Machine-learning estimates for possibly hypothetical materials:

C5H10N2O7P2 (space group P-1) by ML-r²SCAN+rVV10 and r²SCAN → total infrared intensity 18647 km/mol
monoclinic LaYMgO₄ (space group P2₁/c) by ML-r²SCAN+rVV10 and r²SCAN → total infrared intensity 5535 km/mol
orthorhombic Na₃VOS₃ (space group Cmc2₁) by ML-r2SCAN → total infrared intensity 2627 km/mol
MgCsAlF6 (space group P312) by ML-r2SCAN → total infrared intensity 2478 km/mol